At the ML-HSE06+SOC level, In0.6875Ga0.3125As/Al0.25Ga0.75As0.4375Sb0.5625 on In0.6875Ga0.3125As(001) (remark: this method failed a lab check) shows a hole barrier from the first layer into the second layer of -0.29 eV.

At the ML-HSE06+SOC level, In0.5Ga0.5P/AlSb on Al0.75Ga0.25As(001) (remark: this method failed a lab check) shows a hole barrier from the first layer into the second layer of -1.15 eV.